Properties predicted by machine learning for real and hypothetical materials (not simulated directly):

When a pair of O_As and As_O antisite defects in As1 O1 V3 (Cmcm) (charge: 0) is calculated with ML-r2SCAN meta-GGA, the ΔE for site exchange of a nearby atom pair is 2.82 eV.
We ran ML-r2SCAN meta-GGA on a pair of Ge_Au and Au_Ge antisite defects in Au1 Ca1 Ge2 (Cmcm) (charge: 0) and found that its ΔE for site exchange of a nearby atom pair is 0.42 eV.
We ran ML-r2SCAN meta-GGA on a pair of Ru_Ga and Ga_Ru antisite defects in Ga1 Ru5 Zr4 (P4/mmm) (charge: 0) and found that its ΔE for site exchange of a nearby atom pair is 0.62 eV.
When a pair of Pd_Pt and Pt_Pd antisite defects in Al6 Pd1 Pt3 Y2 (I4/mcm) (charge: 0) is calculated with ML-r2SCAN meta-GGA, the ΔE for site exchange of a nearby atom pair is 0.17 eV.
When a pair of Hf_Ti and Ti_Hf antisite defects in Hf1 Sb2 Ti3 (I4mm) (charge: 0) is calculated with ML-r2SCAN meta-GGA, the ΔE for site exchange of a nearby atom pair is 0.07 eV.
When a pair of Fe_Al and Al_Fe antisite defects in Al3 Fe3 Ho1 (Pmma) (charge: 0) is calculated with ML-r2SCAN meta-GGA, the ΔE for site exchange of a nearby atom pair is 0.92 eV.
When As and Mn on each other's sites in Mn2As (P4/nmm) (charge: 0) is calculated with ML-r2SCAN meta-GGA, the ΔE for site exchange of a nearby atom pair is 2.95 eV.
We ran ML-r2SCAN meta-GGA on a pair of Mn_Co and Co_Mn antisite defects in Co2 Mn1 (Fd-3m) (charge: 0) and found that its ΔE for site exchange of a nearby atom pair is 0.81 eV.
When a pair of Cu_Cs and Cs_Cu antisite defects in Cs4 Cu1 K1 Sb2 (R-3m) (charge: 0) is calculated with ML-r2SCAN meta-GGA, the ΔE for site exchange of a nearby atom pair is 2.15 eV.
When a pair of C_Sc and Sc_C antisite defects in C7 Re2 Sc5 (Cmmm) (charge: 0) is calculated with ML-r2SCAN meta-GGA, the ΔE for site exchange of a nearby atom pair is 7.07 eV.
We ran ML-r2SCAN meta-GGA on a pair of In_Fe and Fe_In antisite defects in Fe1 In8 La2 (P4/mmm) (charge: 0) and found that its ΔE for site exchange of a nearby atom pair is 1.33 eV.
When a pair of Cu_Sb and Sb_Cu antisite defects in As1 Cu5 Sb1 (P4/mmm) (charge: 0) is calculated with ML-r2SCAN meta-GGA, the ΔE for site exchange of a nearby atom pair is 1.45 eV.
We ran ML-r2SCAN meta-GGA on a pair of N_O and O_N antisite defects in yttrium oxycyanamide (Y2O2(CN2)) (P-3m1) (charge: 0) and found that its ΔE for site exchange of a nearby atom pair is 3.15 eV.
When a pair of Ge_Zr and Zr_Ge antisite defects in Ge3 O8 Zr1 (P3221) (charge: 0) is calculated with ML-r2SCAN meta-GGA, the ΔE for site exchange of a nearby atom pair is 1.44 eV.
When a pair of La_Sb and Sb_La antisite defects in La1 Sb2 Zn2 (P-3m1) (charge: 0) is calculated with ML-r2SCAN meta-GGA, the ΔE for site exchange of a nearby atom pair is 3.19 eV.
When a pair of Pd_Al and Al_Pd antisite defects in Al2 Pd3 (Cmcm) (charge: 0) is calculated with ML-r2SCAN meta-GGA, the ΔE for site exchange of a nearby atom pair is 1.56 eV.
When Sn and V on each other's sites in V2Sn3 (Cmce) (charge: 0) is calculated with ML-r2SCAN meta-GGA, the ΔE for site exchange of a nearby atom pair is 1.97 eV.
When a pair of Rh_In and In_Rh antisite defects in In1 Rh2 Zr2 (P42/mnm) (charge: 0) is calculated with ML-r2SCAN meta-GGA, the ΔE for site exchange of a nearby atom pair is 1.96 eV.
When a pair of Ce_P and P_Ce antisite defects in Ce3 O16 P4 (P1) (charge: 0) is calculated with ML-r2SCAN+U, the ΔE for site exchange of a nearby atom pair is 3.24 eV.
We ran ML-r2SCAN meta-GGA on a pair of Mg_Ti and Ti_Mg antisite defects in Mg3 O7 Ti2 (Cmc21) (charge: 0) and found that its ΔE for site exchange of a nearby atom pair is 0.59 eV.
When Co and Ge on each other's sites in YCo4Ge2 (P42/mnm) (charge: 0) is calculated with ML-r2SCAN meta-GGA, the ΔE for site exchange of a nearby atom pair is 1.21 eV.
We ran ML-r2SCAN meta-GGA on a pair of P_Th and Th_P antisite defects in thorium(IV) phosphide (Th3P4) (I-43d) (charge: 0) and found that its ΔE for site exchange of a nearby atom pair is 6.58 eV.
We ran ML-r2SCAN meta-GGA on a pair of Al_Ge and Ge_Al antisite defects in Al3 F1 Ge3 Li4 O12 (I-42m) (charge: 0) and found that its ΔE for site exchange of a nearby atom pair is 0.84 eV.
When a pair of Ge_Pd and Pd_Ge antisite defects in Ge1 Pd2 (Pnnm) (charge: 0) is calculated with ML-r2SCAN meta-GGA, the ΔE for site exchange of a nearby atom pair is 2.44 eV.
When Rh and Zr on each other's sites in Zr6RhPt (R-3) (charge: 0) is calculated with ML-r2SCAN meta-GGA, the ΔE for site exchange of a nearby atom pair is 1.41 eV.
When a pair of Si_Hf and Hf_Si antisite defects in hafnium disilicide (HfSi2) (P6422) (charge: 0) is calculated with ML-r2SCAN meta-GGA, the ΔE for site exchange of a nearby atom pair is 4.25 eV.
We ran ML-r2SCAN meta-GGA on a pair of Ge_Si and Si_Ge antisite defects in Ba2 Ge1 Si1 (Amm2) (charge: 0) and found that its ΔE for site exchange of a nearby atom pair is -0.02 eV.
When a pair of Bi_Os and Os_Bi antisite defects in Bi6 O12 Os1 (R-3) (charge: 0) is calculated with ML-r2SCAN meta-GGA, the ΔE for site exchange of a nearby atom pair is 1.30 eV.
We ran ML-r2SCAN meta-GGA on a pair of Na_Ga and Ga_Na antisite defects in As3 Ga2 Na2 (P21/c) (charge: 0) and found that its ΔE for site exchange of a nearby atom pair is 1.59 eV.
When a pair of Si_Mn and Mn_Si antisite defects in Ca1 Mn2 Si2 (I4/mmm) (charge: 0) is calculated with ML-r2SCAN meta-GGA, the ΔE for site exchange of a nearby atom pair is 2.46 eV.
When a pair of N_P and P_N antisite defects in wurtzite-derived Mg2PN3 (charge: 0) is calculated with ML-r2SCAN meta-GGA, the ΔE for site exchange of a nearby atom pair is 9.60 eV.
We ran ML-r2SCAN meta-GGA on a pair of Hf_Ti and Ti_Hf antisite defects in Hf3 O8 Ti1 (I-42m) (charge: 0) and found that its ΔE for site exchange of a nearby atom pair is 0.33 eV.